Estimated by a model fitted to DFT

When Fe substituting for Ga next to an interstitial vanadium atom in gallium nitride (GaN) is calculated with surrogate DFT-HSE06 (remark: shallow levels aren't counted), the E(+/2+) - E_VBM is 1.88 eV.
When Hf on Si's site next to interstitial Be in 4H-SiC (P63mc) is calculated with estimated DFT-HSE06, the association energy (isolated defects minus complex) for neutral pair from neutral constituents is 0.53 eV.